Approximate values from a learned model for possibly hypothetical materials (not first-principles results).

[ML-r2SCAN] monoclinic Zr2Sc5Nb2GeC5 (C2/m, No. 12) (remark: without LO-TO splitting): top zone-centre optical mode = 646 cm-1
[ML-r2SCAN+rVV10] Ga2Se3(010)/SnO2(110) interface, coincidence cell 2 (remark: this method failed a lab check): ideal work of separation (W_sep) = 0.9 J/m2
[ML-r2SCAN+rVV10 with HSE06 band edges] TaSb2(20-1) deposited on KAgO(110) (remark: this method failed a lab check): ΦBn = 1.3 eV
[ML-r2SCAN+rVV10] monoclinic Zn37Mn2PtTe40 (Pm, No. 6): G-modulus = 22 GPa